## amorphous As34Sb15Te51
ML-r2SCAN+D3 results
remark: a learned potential made the glass
formation energy E$_f$: 0.1 eV per atom

## hexagonal YGa$_2$(11$\bar{2}$0) grown on tetragonal Ti$_5$Si$_4$(001)
ML-r2SCAN+rVV10 results
remark: this method failed a lab check
work of separation W$_{sep}$: 2.8 J m⁻²

## a-Ge0.44Ga0.41W0.15O1.94
ML-r2SCAN+rVV10 results
remark: a learned potential made the glass
ΔE$_f$: -1.9 eV per atom

## Ga$_2$CaTe$_4$ in #66, v$_\text{Ca}$
ML-r2SCAN with HSE06 band edges results
remark: further charges may be stable
trap level E$_t$ − E$_v$ (0/-): 0.1 eV

## Cu2CdSiTe4 in I-42m, Te vacancy, in the growth that favours it most
ML-r2SCAN+rVV10 with HSE06 band edges results
remark: further charges may be stable
formation energy for E$_F$ in the middle of the band gap: 2.3 eV

## body-centered cubic zinc, chromium dissolved at low concentration
ML-r2SCAN results
solution energy relative to the elemental solute: 0.3 eV

## CaGe2F6 in C2/c
ML-r2SCAN results
electron effective mass: 1.4 m_e

## glassy Al$_{17}$S$_{83}$
ML-r2SCAN+D3 results
remark: a learned potential made the glass
formation energy E$_f$: -0.3 eV per atom

## Ga$_2$BeTe$_4$ in #82, (110) surface
ML-r2SCAN+rVV10 results
surface energy σ: 0.6 J m⁻²

## Sn$_4$Am$_3$BiO$_{14}$ in #166
ML-r2SCAN results
remark: without LO-TO splitting
top zone-centre optical mode: 679 cm⁻¹

## yttrium iodide (YI$_3$) in #12
ML-HSE06 results
electronic part of the relative permittivity (ε$_{el}$): 4.0

## ordered Sr$_{0.5}$Ca$_{0.5}$TiO$_3$ in #63
ML-r2SCAN results
electron effective mass: 0.7 m_e

## Sc8Al2B3 in Pmmn
ML-r2SCAN results
bulk modulus B$_0$: 83 GPa

## NiTl$_2$Cl$_5$ in #2
ML-HSE06 results
estimated band gap E$_g$: 1.2 eV

## IrNi$_4$Mn$_5$ in #166, (0001) surface
ML-r2SCAN results
work function: 4.1 eV

## Sc5Pb3 on diamond(111)
ML-r2SCAN with HSE06 band edges results
remark: this method failed a lab check
n-type Schottky barrier: 4.0 eV

## Be$_2$CuBS$_4$ in #82, temperature: 300
ML-r2SCAN+D4 results
κ$_L$ (avg., isotopically pure, 300 K, r2SCAN-BTE): 22 W/(m K)

## LaBiF$_7$ in #14
ML-r2SCAN+rVV10 results
electron effective mass: 3 m_e

## NbRhCa$_2$O$_6$ in #14, T/K = 300
ML-r2SCAN results
lattice thermal conductivity without isotope scattering: 7 W/(m K)

## PbRhTe in #198
ML-DD-RSH-CAM with spin-orbit coupling results
estimated band gap E$_g$: 0.2 eV

## ZnSnSbP in I212121, (102) surface
ML-r2SCAN+rVV10 results
valence band maximum below the vacuum level: 4.9 eV

## Zn(0001) on BaSO4(001) (baryte structure)
ML-r2SCAN+rVV10 with HSE06 band edges results
n-type Schottky barrier: 4.0 eV

## Y2Pt3ZnSn4 in P-4m2
ML-r2SCAN results
E$_{form}$: -0.7 eV per atom

## Dy3CuGeSe7 in P63, no. 173, Sb atom occupying a Ge lattice site
ML-HSE06 results
remark: further charges may be stable; 4f levels left out
trap level E$_t$ − E$_v$ (0/-): 1.4 eV